Surrogate-model predictions

Within ML-r2SCAN+rVV10, Fm-3m Cu(111) on R-3 MgPdF6(0001) (remark: this method failed a lab check: work of separation) is found to have an ideal work of separation (W_sep) of 2.5 J/m^2.